Approximate values: calculated results with some random noise added.

With approximate r2SCAN, the E_f^vac for V_{Mo}-mediated Zn_{Mo} diffusion in molybdenum is 2.81 eV.
Within approximate r2SCAN, the energy for Si-site substitution in the Si0.5Ge0.5 interior with respect to the main interfacial site for the Si0.5Ge0.5/Si(111) heterojunction with Zn on an interfacial Ge or Si site (1.95×10¹⁴ cm⁻²) (remark: the alloy is an ordered stand-in) comes to -0.07 eV.
For a system consisting of a beryllium–germanium defect pair (Be_{Al}–Ge_{Al}) in aluminum nitride, the approximate PBE0 pair binding energy (Be_{Al}× + Ge_{Al}• -> (Be_{Al}–Ge_{Al})•, positive if bound) is about 0.0 eV.
We report the approximate r2SCAN energy to transfer the dopant from the Si0.25Ge0.75 interior to the interface for Ga_Ge or Ga_Si at the Ge/Si0.25Ge0.75(001) heterointerface (0.79×10¹⁴ cm⁻²) (remark: the alloy is an ordered stand-in) as -0.2 eV.
With the approximate r2SCAN functional, the segregation energy at the most favorable site for palladium containing dissolved rhenium at 450 kelvin works out to about -0.89 eV.
Going by approximate HSE06 + SOC, the Φ_Bn shift for B_Ge on the film side of the a-Ti0.50(Si,Ge)0.50/Si0.5Ge0.5 contact (sample 4, site 6, neighbors: 7 Ti + 1 Ge + 1 Si) should be about 0.10 eV.
The band offset VBM(GaSe) − VBM(BiBrTe) that approximate r2SCAN+rVV10 with HSE06 band edges assigns to BiBrTe on GaSe (remark: this method failed a lab check: barrier for holes) is about -0.35 eV.
With exchange and correlation described by approximate HSE06, the transition level (0/2−) above E_v for F on O's site next to Mg on Al's site in alpha-Al2O3 (R-3c) is about 7.7 eV.
Note on a calcium-on-gallium substitution in beta-gallium oxide: donor level (+/0) above E_v with approximate r2SCAN is -1.05 eV.
System: a hafnium–tantalum defect pair (Hf_{Zr}–Ta_{Zr}) in m-zirconia; functional: approximate HSE06; donor level (+/0) below E_c: about 0.3 eV.
The value we adopt for the approximate HSE06 (VASP, unrelaxed) segregation energy ΔE_seg vs. bulk of Al for Ge in plane 5 (site 3, with 1 Ge and 3 Si as neighbours) at a contact of amorphous Ti0.33(Si,Ge)0.67 on Si0.5Ge0.5, sample 4 is about -0.5 eV.
Applied to V_{Co}-mediated Al_{Co} diffusion in fluorite-type cobalt disilicide, approximate r2SCAN gives the energy of the highest saddle point for an impurity jump as 2.39 eV.
Estimated band offset VBM(In0.5625Al0.4375As0.625P0.375) − VBM(In0.6875Al0.3125As) for the In0.5625Al0.4375As0.625P0.375/InxAl1−xAs (x = 0.6875) heterojunction on InP(001) (approximate HSE06 + SOC): about 0.00 eV.
